Estimates for ideal, clean interfaces

I-42d CdSiAs2(110) on R-3m RbNdSe2(10-11) by estimated r2SCAN+rVV10 -> W_sep 0.35 J m⁻²
aluminum tantalate (010)/Te₂SO₇(010) interface by estimated r2SCAN+rVV10 -> W_sep 0.3 J m⁻²
ditantalum nitride (101̄0)/barium hexafluorotitanate (011̄2) interface by estimated r2SCAN+rVV10 (remark: this method failed a lab check: work of separation) -> W_sep 1.23 J m⁻²
SrTl(111)/triiron aluminide (100) interface by estimated r2SCAN+rVV10 -> W_sep 1.93 J m⁻²
tin(110)/SrSn(010) interface by estimated r2SCAN+rVV10 -> W_sep 0.94 J m⁻²
titanium nitride (100)/magnesium germanium arsenide (001) interface by estimated r2SCAN+rVV10 (remark: this method failed a lab check: work of separation) -> W_sep 1.03 J m⁻²
iron platinum (001)/Nb₄N₅(001) interface by estimated r2SCAN+rVV10 -> W_sep 2.86 J m⁻²
zirconium tritelluride (101̄)/aluminum antimonide (110) interface by estimated r2SCAN+rVV10 (remark: this method failed a lab check: work of separation) -> W_sep 0.8 J m⁻²
P6/mmm NbAu2(10-10) on R-3m Bi2Te2Se(0001) by estimated r2SCAN+rVV10 (remark: this method failed a lab check: work of separation) -> W_sep 1.85 J m⁻²
I4/mmm MoSi2(001) on P4/nmm LaOCl(001) by estimated r2SCAN+rVV10 (remark: this method failed a lab check: work of separation) -> W_sep 0.35 J m⁻²
TbHg(110)/cubic cadmium selenide (110) interface by estimated r2SCAN+rVV10 (remark: this method failed a lab check: work of separation) -> W_sep 1.47 J m⁻²
Pnma PdSi(011) on Im-3m Fe(100) by estimated r2SCAN+rVV10 -> W_sep 3.76 J m⁻²
barium magnesium niobate (0001)/niobium pentoxide (100) interface by estimated r2SCAN+rVV10 -> W_sep 1.28 J m⁻²
TbMg(110)/copper aluminum diselenide (110) interface by estimated r2SCAN+rVV10 (remark: this method failed a lab check: work of separation) -> W_sep 1.77 J m⁻²
lanthanum tantalate (100)/rubidium auride oxide (110) interface by estimated r2SCAN+rVV10 -> W_sep 1.08 J m⁻²
sodium(100)/hexagonal cobalt(101̄0) interface by estimated r2SCAN+rVV10 -> W_sep 1.57 J m⁻²
P21/m TaSe3(10-2) on P6/mmm MgB2(10-10) by estimated r2SCAN+rVV10 -> W_sep 1.49 J m⁻²
aluminum nitride (112̄0)/aluminum phosphate (101̄0) interface by estimated r2SCAN+rVV10 -> W_sep 1.25 J m⁻²
lead(001)–dimolybdenum nitride (101) interface by estimated r2SCAN+rVV10 (remark: this method has passed no lab check, and failed one on pairs that react) -> W_sep 1.67 J m⁻²
NdGa₂(0001)/platinum digermanide (110) interface by estimated r2SCAN+rVV10 -> W_sep 2.59 J m⁻²
tetragonal yttrium disilicide (103)/barium oxide (100) interface by estimated r2SCAN+rVV10 (remark: this method failed a lab check: work of separation) -> W_sep 0.87 J m⁻²
technetium(0001)/SrCaGe(001) interface by estimated r2SCAN+rVV10 (remark: this method failed a lab check: work of separation) -> W_sep 2.11 J m⁻²
TiIr₃(110)/disilicon dinitride oxide (100) interface by estimated r2SCAN+rVV10 (remark: this method failed a lab check: work of separation) -> W_sep 3.32 J m⁻²
NdGa₂(101̄2)/CdZnTe₂(001) [zincblende (100)] interface by estimated r2SCAN+rVV10 (remark: this method failed a lab check: work of separation) -> W_sep 1.57 J m⁻²